Q: What does ML-r2SCAN+rVV10 give for amorphous In0.63Ge0.37O1.69 (remark: a learned potential made the glass)?
A: The formation energy per atom (E_form) is -1.78 eV/atom.

Task: estimate the ML-r2SCAN+rVV10 result for amorphous Bi0.48Zr0.35Ti0.17O1.76 (remark: a learned potential made the glass).
Answer: formation energy per atom (E_form) -2.57 eV/atom

Q: What does ML-r2SCAN+rVV10 give for amorphous Sb8Se51S41 (remark: a learned potential made the glass)?
A: The formation energy per atom (E_form) is 0.08 eV/atom.

Task: estimate the ML-r2SCAN+rVV10 result for amorphous Sn13Te87 (remark: a learned potential made the glass).
Answer: formation energy per atom (E_form) 0.06 eV/atom

Task: estimate the ML-r2SCAN+rVV10 result for amorphous silicon calcium oxynitride (Ca/(Si+Ca) = 0.31, N/(N+O) = 0.48) (remark: a learned potential made the glass).
Answer: formation energy per atom (E_form) -2.19 eV/atom

Task: estimate the ML-r2SCAN+rVV10 result for amorphous Ag46In39Mg15 oxide (remark: a learned potential made the glass).
Answer: formation energy per atom (E_form) -1.44 eV/atom

Q: What does ML-r2SCAN+rVV10 give for glassy Sb₂₃Se₆₇As₁₀ (remark: a learned potential made the glass)?
A: The formation energy per atom (E_form) is -0.08 eV/atom.

Task: estimate the ML-r2SCAN+rVV10 result for amorphous B0.69Ba0.2Si0.11O1.46 (remark: a learned potential made the glass).
Answer: formation energy per atom (E_form) -2.79 eV/atom